Properties predicted by machine learning for possibly hypothetical materials (not simulated directly)

ML-r2SCAN+rVV10 shifted to the HSE06 gap run on Al2MoO10Te2 in C2/c, monoclinic finished: Abbe number = 24